Estimates, from a fitted model

ML-estimated highest phonon frequency [cm⁻¹]:
Sr0.16Ca1.84SnSbO6.5 786
Fe(NO3)3 1678
Co4O0.92C0.08 500
Cd0.09Mg0.91O 594
Rb6La4O9 430
CaMnSe2S7 457
MnSn6O8 637
Cu2Cd0.8Hg0.2GeS4 395
NaEuH2CO5 2404
KHfSnF7 581
Mg2V5O11 965
LiAuC2N2 2255
CsFePHO5 2242
LaBi5O12 661
Ti3Fe2O8 738
Li4HgP2 437